According to an ML model of a dielectric-dependent hybrid + spin-orbit coupling, the KNbO3–CaxPb1−xHfO3 (x = 0.5) heterointerface (substrate: KTaO3(001)) (remark: this method failed a lab check) has a valence band discontinuity ΔE_v (positive if higher in KNbO3) of -0.96 eV. According to an ML model of a dielectric-dependent hybrid + spin-orbit coupling, β-AlIn0.25Ga0.75O3/β-Al1.25In0.25Ga0.5O3 on β-Al1.5Ga0.5O3(−201) (remark: this method failed a lab check) has a valence band discontinuity ΔE_v (positive if higher in β-AlIn0.25Ga0.75O3) of 0.07 eV. At the ML model of a dielectric-dependent hybrid + spin-orbit coupling level, the SrHfO3–K0.5Na0.5Ta0.5Nb0.5O3 heterointerface (substrate: PbZr0.75Ti0.25O3(001)) (remark: this method failed a lab check) shows a valence band discontinuity ΔE_v (positive if higher in SrHfO3) of -0.55 eV. At the ML model of a dielectric-dependent hybrid + spin-orbit coupling level, the PbZrxTi1−xO3 (x = 0.25)–NaTaxSb1−xO3 (x = 0.25) heterointerface (substrate: PbTiO3(001)) (remark: this method failed a lab check) shows a valence band discontinuity ΔE_v (positive if higher in PbZr0.25Ti0.75O3) of 1.66 eV. According to an ML model of a dielectric-dependent hybrid + spin-orbit coupling, PbTiO3/BiScO3 on PbSnO3(001) (remark: this method failed a lab check) has a valence band discontinuity ΔE_v (positive if higher in PbTiO3) of 0.33 eV. According to an ML model of a dielectric-dependent hybrid + spin-orbit coupling, the BaxSr1−xTiO3 (x = 0.5)–PbHfO3 heterointerface (substrate: Ba0.5Pb0.5TiO3(001)) (remark: this method failed a lab check) has a valence band discontinuity ΔE_v (positive if higher in Ba0.5Sr0.5TiO3) of -0.48 eV. According to an ML model of a dielectric-dependent hybrid + spin-orbit coupling, the β-AlGaO3–β-Al1.25La0.25Ga0.5O3 heterointerface (substrate: β-Ga2O3(−201)) (remark: this method failed a lab check) has a valence band discontinuity ΔE_v (positive if higher in β-AlGaO3) of 0.07 eV. According to an ML model of a dielectric-dependent hybrid + spin-orbit coupling, the CaSnO3–LaAlxLu1−xO3 (x = 0.75) heterointerface (substrate: Ba0.5Pb0.5TiO3(001)) (remark: this method failed a lab check) has a valence band discontinuity ΔE_v (positive if higher in CaSnO3) of -1.04 eV. At the ML model of a dielectric-dependent hybrid + spin-orbit coupling level, the SrxPb1−xZrO3 (x = 0.5)–NaSbO3 heterointerface (substrate: Sr0.5Pb0.5ZrO3(001)) (remark: this method failed a lab check) shows a valence band discontinuity ΔE_v (positive if higher in Sr0.5Pb0.5ZrO3) of 1.18 eV. According to an ML model of a dielectric-dependent hybrid + spin-orbit coupling, β-Al0.75Ga1.25O3/β-Al0.75In0.5Ga0.75O3 on β-Al0.5In0.5GaO3(−201) (remark: this method failed a lab check) has a valence band discontinuity ΔE_v (positive if higher in β-Al0.75Ga1.25O3) of -0.23 eV. At the ML model of a dielectric-dependent hybrid + spin-orbit coupling level, the LaxBi1−xScO3 (x = 0.5)–K0.5Na0.5Nb0.5Sb0.5O3 heterointerface (substrate: LaAl0.5Sc0.5O3(001)) (remark: this method failed a lab check) shows a valence band discontinuity ΔE_v (positive if higher in La0.5Bi0.5ScO3) of 1.38 eV. At the ML model of a dielectric-dependent hybrid + spin-orbit coupling level, the β-AlGaO3–β-AlInxGa1−xO3 (x = 0.5) heterointerface (substrate: β-Al0.5Ga1.5O3(001)) (remark: this method failed a lab check) shows a valence band discontinuity ΔE_v (positive if higher in β-AlGaO3) of -0.25 eV. According to an ML model of a dielectric-dependent hybrid + spin-orbit coupling, β-Al1.5Ga0.5O3/β-Al0.75Ga1.25O3 on β-Al1.25In0.25Ga0.5O3(−201) (remark: this method failed a lab check) has a valence band discontinuity ΔE_v (positive if higher in β-Al1.5Ga0.5O3) of -0.26 eV. At the ML model of a dielectric-dependent hybrid + spin-orbit coupling level, β-Al1.25Ga0.75O3/β-Al1.5In0.5O3 on β-Ga2O3(001) (remark: this method failed a lab check) shows a valence band discontinuity ΔE_v (positive if higher in β-Al1.25Ga0.75O3) of 0.05 eV. At the ML model of a dielectric-dependent hybrid + spin-orbit coupling level, the β-(AlxGa1−x)2O3 (x = 0.375)–β-In2O3 heterointerface (substrate: β-Ga2O3(001)) (remark: this method failed a lab check) shows a valence band discontinuity ΔE_v (positive if higher in β-Al0.75Ga1.25O3) of -0.47 eV. At the ML model of a dielectric-dependent hybrid + spin-orbit coupling level, Ba0.5Pb0.5ZrO3/Sr0.5Ca0.5ZrO3 on Ba0.5Ca0.5Hf0.5Ti0.5O3(001) (remark: this method failed a lab check) shows a valence band discontinuity ΔE_v (positive if higher in Ba0.5Pb0.5ZrO3) of 1.10 eV. At the ML model of a dielectric-dependent hybrid + spin-orbit coupling level, Y0.5Bi0.5Al0.75Sc0.25O3/AgTaO3 on SrTiO3(001) (remark: this method failed a lab check) shows a valence band discontinuity ΔE_v (positive if higher in Y0.5Bi0.5Al0.75Sc0.25O3) of 0.21 eV. According to an ML model of a dielectric-dependent hybrid + spin-orbit coupling, the PbZrxTi1−xO3 (x = 0.5)–KNbO3 heterointerface (substrate: KTaO3(001)) (remark: this method failed a lab check) has a valence band discontinuity ΔE_v (positive if higher in PbZr0.5Ti0.5O3) of 0.87 eV. According to an ML model of a dielectric-dependent hybrid + spin-orbit coupling, the NaTaxNb1−xO3 (x = 0.5)–BaTiO3 heterointerface (substrate: BaZrO3(001)) (remark: this method failed a lab check) has a valence band discontinuity ΔE_v (positive if higher in NaTa0.5Nb0.5O3) of -0.04 eV. According to an ML model of a dielectric-dependent hybrid + spin-orbit coupling, the LaAlxSc1−xO3 (x = 0.75)–PbTiO3 heterointerface (substrate: PbHf0.75Sn0.25O3(001)) (remark: this method failed a lab check) has a valence band discontinuity ΔE_v (positive if higher in LaAl0.75Sc0.25O3) of -1.00 eV. According to an ML model of a dielectric-dependent hybrid + spin-orbit coupling, BaZr0.25Ge0.75O3/KTaO3 on LaScO3(001) (remark: this method failed a lab check) has a valence band discontinuity ΔE_v (positive if higher in BaZr0.25Ge0.75O3) of 0.13 eV. At the ML model of a dielectric-dependent hybrid + spin-orbit coupling level, the β-(AlxGa1−x)2O3 (x = 0.375)–β-Al0.75In0.5Ga0.75O3 heterointerface (substrate: β-Al1.5In0.25Ga0.25O3(−201)) (remark: this method failed a lab check) shows a valence band discontinuity ΔE_v (positive if higher in β-Al0.75Ga1.25O3) of -0.49 eV. At the ML model of a dielectric-dependent hybrid + spin-orbit coupling level, the SrTiO3–BiScO3 heterointerface (substrate: LaScO3(001)) (remark: this method failed a lab check) shows a valence band discontinuity ΔE_v (positive if higher in SrTiO3) of -0.37 eV. According to an ML model of a dielectric-dependent hybrid + spin-orbit coupling, the LaAlxLu1−xO3 (x = 0.25)–LaGaxSc1−xO3 (x = 0.75) heterointerface (substrate: CaZrO3(001)) (remark: this method failed a lab check) has a valence band discontinuity ΔE_v (positive if higher in LaAl0.25Lu0.75O3) of 0.49 eV.